Approximate values: calculated results with some random noise added.

When a crystalline AlIr gate electrode on a-HfO₂ (remark: a learned potential made the glass) is treated with approximate DFT-r2SCAN, the unrelaxed work of separation is 2.87 J m-2.
With exchange and correlation described by approximate DFT-r2SCAN, the unrelaxed work of separation for a crystalline IrRu gate electrode on a-ZrO₂, with 4.5 interfacial O atoms per nm² (remark: a learned potential made the glass) is 1.81 J m-2.
For Sb3Mo on amorphous ZrO2 (remark: a learned potential made the glass), the unrelaxed work of separation at the approximate DFT-r2SCAN level of theory is 0.5 J m-2.
For a crystalline NbN gate electrode on a-HfSiO₄, with 7 interfacial O atoms per nm² (remark: a learned potential made the glass), the approximate DFT-r2SCAN unrelaxed work of separation is about 2.2 J m-2.
[approximate r2SCAN+rVV10] The unrelaxed work of separation W_sep for a WSi₂(110) contact to monolayer WSi₂N₄ is about 0.19 J m-2.
In the case of monolayer WSSe (S side down) on Cd(0001), the unrelaxed work of separation W_sep from approximate r2SCAN+rVV10 is 0.6 J m-2.
This section concerns a crystalline Ag₃Ni gate electrode on a-Al₂O₃, with 4.5 interfacial O atoms per nm² (remark: a learned potential made the glass), whose unrelaxed work of separation in approximate DFT-r2SCAN is about 2.9 J m-2.
The approximate DFT-r2SCAN functional places the unrelaxed work of separation for crystalline Al3Ag on amorphous ZrO2 (remark: a learned potential made the glass) at 2.82 J m-2.
Estimated unrelaxed work of separation for a Be₃W gate electrode on a-Al₂O₃ (remark: a learned potential made the glass) (approximate DFT-r2SCAN): 2.31 J m-2.
In the case of a Re(101̄0) contact to monolayer HfS₂ (remark: the sheet didn't stay whole), the unrelaxed work of separation W_sep from approximate r2SCAN+rVV10 is about 2.0 J m-2.
The approximate DFT-r2SCAN value of the unrelaxed work of separation for Ir3Co on amorphous HfO2 (remark: a learned potential made the glass) is 1.52 J m-2.
With the approximate r2SCAN+rVV10 functional, the unrelaxed work of separation W_sep for a Rh(110) contact to monolayer SnS (remark: the sheet didn't stay whole) works out to 3.61 J m-2.
Modelling Cu3Ta on amorphous Al2O3 (remark: a learned potential made the glass) with approximate DFT-r2SCAN, one finds that the unrelaxed work of separation is 0.88 J m-2.
Within the approximate r2SCAN+rVV10 approximation, the unrelaxed work of separation W_sep for a Ru(0001) contact to monolayer ZrS₃ (remark: the sheet didn't stay whole) takes the value 2.7 J m-2.
Method: approximate r2SCAN+rVV10; property: unrelaxed work of separation W_sep; structure: a NiSi₂(110) contact to monolayer MoTe₂; value: about 0.6 J m-2.
